Estimates from a network trained on simulations for materials that may not exist:

ML-r2SCAN meta-GGA gives monoclinic Mn2GaPaO6 (space group Pm) a high-frequency dielectric constant of 4.62.
ML-r2SCAN meta-GGA gives Be2UO5 (space group C2/c) an electronic part of the relative permittivity at the r²SCAN level of 3.79.
ML-r2SCAN meta-GGA gives triclinic ordered Zn0.5Cd0.5GeAs0.5P1.5 (space group P1) an electronic part of the relative permittivity at the r²SCAN level of 11.4.
ML-HSE06 hybrid DFT gives Cs4Cr2TcSn2O12 (space group Iba2) a high-frequency dielectric constant of 3.86.
ML-r2SCAN meta-GGA gives monoclinic Lu3ScSi2Pd2O14 (space group Cc) a high-frequency dielectric constant of 5.14.
ML-r2SCAN meta-GGA gives rhombohedral ZnAlCrS4 (space group R3) a high-frequency dielectric constant of 7.15.
ML-r2SCAN meta-GGA predicts that CuAuAl2S4 (space group Fmm2) has a high-frequency dielectric constant of 6.14.
ML-r2SCAN+rVV10 and PBEsol predicts that KGd2CsSe4 (space group Cmcm) has a high-frequency dielectric constant of 5.88.
ML-r2SCAN meta-GGA gives orthorhombic TbIrSe3 (space group Cmcm) an electronic part of the relative permittivity at the r²SCAN level of 14.1.
ML-r2SCAN meta-GGA gives Sr2CO4 (space group Pnma) an electronic part of the relative permittivity at the r²SCAN level of 2.92.
ML-r2SCAN meta-GGA gives Ba7Ce7Sb14P (space group P1) a high-frequency dielectric constant of 15.6.
ML-HSEsol gives monoclinic HgWO4 (space group P2/c) a high-frequency dielectric constant of 4.70.
ML-HSE06 hybrid DFT predicts that GaAlTiO5 (space group Amm2) has a high-frequency dielectric constant of 3.82.
ML-r2SCAN meta-GGA predicts that tetragonal LiSrAl3N4 (space group P42/m) has an electronic part of the relative permittivity at the r²SCAN level of 4.66.
ML-PBEsol+U predicts that orthorhombic CaV3O7 (space group Pnma) has a high-frequency dielectric constant of 3.91.
ML-r2SCAN meta-GGA gives monoclinic FePTe (space group P21/c) an electronic part of the relative permittivity at the r²SCAN level of 21.7.
ML-HSE06 hybrid DFT predicts that tetragonal BaTi8O16 (space group I-4) has a high-frequency dielectric constant of 5.78.
ML-r2SCAN meta-GGA predicts that tetragonal RaAg2SeS (space group I4/m) has a high-frequency dielectric constant of 6.82.
ML-r2SCAN meta-GGA predicts that Cs2RbK6P3 (space group P21/c) has a high-frequency dielectric constant of 5.71.
ML-r2SCAN meta-GGA gives orthorhombic KAgPuTe3 (space group Cmcm) a high-frequency dielectric constant of 10.2.
ML-HSE06 hybrid DFT predicts that monoclinic MnGa5Ni2O11 (space group C2/m) has a high-frequency dielectric constant of 3.98.
ML-HSE06, on the structure from r2SCAN+D4 predicts that triclinic Nd2Cd6Pt7S23 (space group P-1) has a HSE06 electronic dielectric constant of 8.7.
ML-r2SCAN meta-GGA gives orthorhombic GeNF (space group Pmmn) an electronic part of the relative permittivity at the r²SCAN level of 3.69.
ML-r2SCAN meta-GGA predicts that GeB2S4 (space group P2/m) has a high-frequency dielectric constant of 7.58.
ML-r2SCAN meta-GGA gives orthorhombic ordered K0.5Na1.5SiAs2 (space group Ibam) an electronic part of the relative permittivity at the r²SCAN level of 6.47.
ML-HSE06, on the structure from r2SCAN+U predicts that rhombohedral Co3B7O13I (space group R3c) has a high-frequency dielectric constant of 3.41.
ML-HSE06 hybrid DFT predicts that hexagonal Li12Al4O15 (space group P63) has a high-frequency dielectric constant of 2.51.
ML-r2SCAN and r2SCAN+rVV10 predicts that trigonal LiTlSeS (space group P-3m1) has a high-frequency dielectric constant of 7.19.
ML-HSE06 hybrid DFT gives orthorhombic Na3B6O10Br (space group Pnma) a high-frequency dielectric constant of 2.41.
ML-r2SCAN meta-GGA predicts that tetragonal BaZn2BrF5 (space group P4/nmm) has a high-frequency dielectric constant of 2.83.
ML-HSE06 hybrid DFT predicts that Ba2BiCl (space group R-3m) has a high-frequency dielectric constant of 6.38.
ML-HSE06 hybrid DFT gives monoclinic Sr2Mg3P4 (space group P21/c) a high-frequency dielectric constant of 7.68.